Learned estimates of DFT results for known or invented materials

According to ML-r2SCAN, TlMgIO6 (P312) (temperature: 300) has a mean lattice thermal conductivity with one isotope of each element at 300 K by the Boltzmann equation in r2SCAN of 7 W/(m K).
According to ML-r2SCAN, In₇CoO₁₂ (C2/c, #15) has a mean lattice thermal conductivity with one isotope of each element at 300 K by the Boltzmann equation in r2SCAN of 9 W/(m K).